Machine-learning estimates, not calculations

formula & method & remark & work of separation [J/m²] \\
\hline
R-3c Ga2O3(10-11) on Pnma SrCaSn(100) & surrogate r²SCAN+rVV10 & - & 2.25 \\
BaGeO₃(001) (P2₁2₁2₁) deposited on La₂Si₂O₇(001) (P2₁/c) & surrogate r²SCAN+rVV10 & - & 0.99 \\
Fddd TiSi2(111) on P4/mmm TaRu(111) & surrogate r²SCAN+rVV10 & - & 4.54 \\
ZrTe₂(0001) (P3̄m1) deposited on CsCuO(100) (Cmcm) & surrogate r²SCAN+rVV10 & this method failed a lab check: work of separation & 0.47 \\
R-3m B(10-11) on P41212 SiO2(101) & surrogate r²SCAN+rVV10 & - & 3.4 \\
TaB₂(101̄1) (P6/mmm) deposited on Os(101̄0) (P6₃/mmc) & surrogate r²SCAN+rVV10 & - & 4.92 \\
In(101) (I4/mmm) deposited on Ta₃Al₂C(100) (P4₁32) & surrogate r²SCAN+rVV10 & - & 2.52 \\
P63/mmc Ho(0001) on Fm-3m Ir(100) & surrogate r²SCAN+rVV10 & - & 5.37 \\
GaSb(111)B (F4̄3m) deposited on Li₃P(101̄0) (P6₃/mmc) & surrogate r²SCAN+rVV10 & - & 0.85 \\
Pnma LaInO3(001) on Pm-3m BaZrO3(110) & surrogate r²SCAN+rVV10 & - & 2.89 \\
I4/mmm MoSi2(101) on P41212 SiO2(101) & surrogate r²SCAN+rVV10 & this method failed a lab check: work of separation & 2.25 \\
TiAl(110) (P4/mmm) deposited on LaZn(110) (Pm3̄m) & surrogate r²SCAN+rVV10 & - & 2.19 \\
Im-3m W(110) on P4/mmm TiAlN2(001) [rock salt (100)] & surrogate r²SCAN+rVV10 & - & 3.32 \\
W(110) on TiAl-ended Ti3AlN(111) (antiperovskite structure) & surrogate r²SCAN+rVV10 & this method has passed no lab check, and failed one on pairs that react & 5.55 \\
K(110) on Sc2O3(110) (bixbyite structure) & surrogate r²SCAN+rVV10 & this method failed a lab check: a work of adhesion's change between two substrates & 0.58 \\
Hf₂Ge(211) (I4/mcm) deposited on Ti₃SiC₂(0001) (P6₃/mmc) & surrogate r²SCAN+rVV10 & - & 3.88 \\